Machine-learning estimates, not calculations

HfSiS(001)/Pt2Ge3(201) was studied in surrogate r2SCAN+rVV10, where its work of interfacial separation equals 0.6 J/m2. Within surrogate r2SCAN+rVV10, Hf5Te4(110)/LaS(100) is found to have a work of interfacial separation of 0.9 J/m2. NbGe2(0001)/NdB6(111) was studied in surrogate r2SCAN+rVV10, where its work of interfacial separation equals 2.2 J/m2. Within surrogate r2SCAN+rVV10, CuAl2-structured Ni2B(112) covered by Ru(0001) (remark: this method has passed no lab check, and failed one on pairs that react) is found to have a work of separation (WoS) of 4.7 J/m2. Within surrogate r2SCAN+rVV10, TaAs2(20-1)/Dy(10-11) is found to have a work of interfacial separation of 3.2 J/m2. HoAs(100)/BiOI(001) was studied in surrogate r2SCAN+rVV10 (remark: this method failed a lab check: work of separation), where its work of interfacial separation equals 0.5 J/m2. Within surrogate r2SCAN+rVV10, FeB-structured TiSi(210) covered by Zr(0001) (remark: this method has passed no lab check, and failed one on pairs that react) is found to have a work of separation (WoS) of 3.4 J/m2. Within surrogate r2SCAN+rVV10, VN(100)/hexagonal C(0001) is found to have a work of interfacial separation of 0.5 J/m2.